# Neural-network predictions for known or invented materials

When SrYLiS3 (P2_1/m, No. 11) is calculated with ML-r2SCAN, the mh is 1.16 m0.

When a (101)-oriented Cu2Zn surface (I4/mcm, No. 140) is calculated with ML-r2SCAN, the vacuum work function is 4.55 eV.